monoclinic GeMoSe₅ (space group C2/c, monoclinic), (112) surface plane, from the bulk band edges; ML-r2SCAN+rVV10; valence band maximum below the vacuum level: 5.46 eV
CaTi2PbO6 (space group R-3), (0001) surface, from the bulk band edges; ML-r2SCAN+rVV10; valence band maximum below the vacuum level: 4.91 eV
BaCoP2O7 (space group P21/c), (11-1) surface, from the bulk band edges; ML-hybrid DFT (HSE06); valence band maximum below the vacuum level: 6.85 eV
Ni2Ge(BO3)2 (space group R-3), (10-14) surface, from the bulk band edges; ML-hybrid DFT (HSE06); valence band maximum below the vacuum level: 6.46 eV
monoclinic Be₂P₂S₆ (space group C2, monoclinic), (001) surface plane, from the bulk band edges; ML-r2SCAN+rVV10; valence band maximum below the vacuum level: 6.48 eV
C9H14GdN3O10 (space group P-1), (01-1) surface, from the bulk band edges; ML-hybrid DFT (HSE06); valence band maximum below the vacuum level: 7.26 eV
triclinic NaSrCaSi₄O₁₀F (space group P-1, triclinic), (010) surface plane, from the bulk band edges; ML-DFT (r2SCAN); valence band maximum below the vacuum level: 6.97 eV
monoclinic Sr₂LiF₈ (space group C2/m, monoclinic), (110) surface plane, from the bulk band edges; ML-hybrid DFT (HSE06); valence band maximum below the vacuum level: 9.29 eV
monoclinic Sm₂Ti₃Mn₂O₁₂ (space group P2₁/c, monoclinic), (111) surface plane, from the bulk band edges; ML-r2SCAN+U (remark: 4f levels left out); valence band maximum below the vacuum level: 6.07 eV
rhombohedral Sr₂NdSbO₆ (space group R-3, rhombohedral), (21-34) surface plane, from the bulk band edges; ML-DFT (r2SCAN) (remark: 4f levels left out); valence band maximum below the vacuum level: 5.37 eV
Ag2Se (space group Cmcm), (010) surface, from the bulk band edges; ML-DFT (r2SCAN); valence band maximum below the vacuum level: 5.82 eV
monoclinic V₃Cu₁₂PdN₉O₃ (space group Pc, monoclinic), (010) surface plane, from the bulk band edges; ML-r2SCAN+U; valence band maximum below the vacuum level: 5.16 eV
monoclinic Bi₂CoF₈ (space group C2/m, monoclinic), (001) surface plane, from the bulk band edges; ML-r2SCAN+U; valence band maximum below the vacuum level: 6.82 eV
tetragonal AgAlS₂ (space group I-42d, tetragonal), (110) surface plane, from the bulk band edges; ML-DFT (r2SCAN); valence band maximum below the vacuum level: 6.34 eV
orthorhombic K₂AgAs (space group Cmcm, orthorhombic), (100) surface plane, from the bulk band edges; ML-hybrid DFT (HSE06); valence band maximum below the vacuum level: 2.26 eV
trigonal BeCdS₂ (space group P-31c, trigonal), (0001) surface plane, from the bulk band edges; ML-hybrid DFT (HSE06); valence band maximum below the vacuum level: 6.68 eV